Learned estimates of DFT results for materials that may not exist (not calculations).

[ML-HSE06 + SOC] junction between AlAsSb (Sb content 31.25%) and InGaP (In content 50%) grown on In0.5Al0.5As(001) (remark: this method failed a lab check): hole barrier from the first layer into the second = 0.16 eV